Properties predicted by machine learning for known or invented materials (not first-principles results):

Bi2Se3 (R-3m), Bi interstitial migration, ion charge: 3, path: the easiest by ML-r²SCAN+rVV10 on a learned potential's paths -> migration barrier 1.10 eV
Hf5GaSn3 (P63/mcm), Ga migration by the vacancy mechanism, path: the easiest by ML-r²SCAN on a learned potential's paths -> migration barrier 1.85 eV
Mg2PtSn (P63/mmc), Sn vacancy hopping, path: the easiest by ML-r²SCAN on a learned potential's paths -> migration barrier 1.35 eV
Cd4AlPTe4 (P3), Te migration by the vacancy mechanism, charge: 2, path: the easiest by ML-r²SCAN on a learned potential's paths -> migration barrier 1.25 eV
OSr (P4/nmm), O vacancy hopping, ion charge: -2, path: the easiest by ML-HSE06 on a learned potential's paths -> migration barrier 0.93 eV
Fe2Sc (Fd-3m), Fe vacancy hopping, path: the easiest by ML-r²SCAN on a learned potential's paths -> migration barrier 0.97 eV
AlCuTi (Imma), Cu interstitial migration, path: the easiest by ML-r²SCAN on a learned potential's paths -> migration barrier 0.23 eV
I5K2LaOTa (Pnma), K vacancy hopping, ion charge: 1, path: the easiest by ML-r²SCAN+rVV10 on a learned potential's paths -> migration barrier 0.69 eV
C4CsI18Y10 (P-1), I interstitial migration, ion charge: -1, path: the easiest by ML-r²SCAN+rVV10 on a learned potential's paths -> migration barrier 0.69 eV
Ca5Mn5O12Sr2 (C2/m), Ca interstitial migration, ion charge: 2, path: the easiest by ML-r²SCAN on a learned potential's paths -> migration barrier 1.00 eV
Ga2P4SiZn (I-42m), Zn interstitial migration, ion charge: 2, path: the easiest by ML-r²SCAN+rVV10 on a learned potential's paths -> migration barrier 0.55 eV
PtSe (P42/m), Pt interstitial migration, ion charge: 2, path: the easiest by ML-r²SCAN on a learned potential's paths -> migration barrier 0.85 eV
In2S7SnSr2 (Pccn), S interstitial migration, path: the easiest by ML-HSE06 on a learned potential's paths -> migration barrier 0.72 eV
O2RaZn (Pmc21), Ra vacancy hopping, ion charge: 2, path: the easiest by ML-HSE06 on a learned potential's paths -> migration barrier 1.15 eV
RhSSb (Pca21), Rh vacancy hopping, ion charge: 3, path: the easiest by ML-HSE06 on a learned potential's paths -> migration barrier 2.62 eV
CoHf9W4 (P63/mmc), Co vacancy hopping, path: the easiest by ML-r²SCAN on a learned potential's paths -> migration barrier 2.60 eV
GaSi (I41/amd), Si vacancy hopping, path: the easiest by ML-r²SCAN on a learned potential's paths -> migration barrier 0.51 eV
GeSe (Pnma), Ge vacancy hopping, ion charge: 2, path: the easiest by ML-r²SCAN+rVV10 on a learned potential's paths -> migration barrier 0.90 eV
In2MgTe4 (I-4), Te interstitial migration, path: the easiest by ML-HSE06 on a learned potential's paths -> migration barrier 0.46 eV
Mo2N (Pbcn), Mo vacancy hopping, path: the easiest by ML-r²SCAN on a learned potential's paths -> migration barrier 2.22 eV
O8SnSrV2 (P-3m1), Sn interstitial migration, ion charge: 2, path: the easiest by ML-r²SCAN on a learned potential's paths -> migration barrier 0.91 eV
AlMoO4 (C2/m), O migration by the vacancy mechanism, charge: -2, path: the easiest by ML-r²SCAN+U on a learned potential's paths -> migration barrier 0.97 eV
LaO9Ta3 (P63/m), O vacancy hopping, ion charge: -2, path: the easiest by ML-r²SCAN on a learned potential's paths -> migration barrier 0.63 eV
PtRh3 (Pm-3m), Rh vacancy hopping, path: the easiest by ML-r²SCAN on a learned potential's paths -> migration barrier 1.69 eV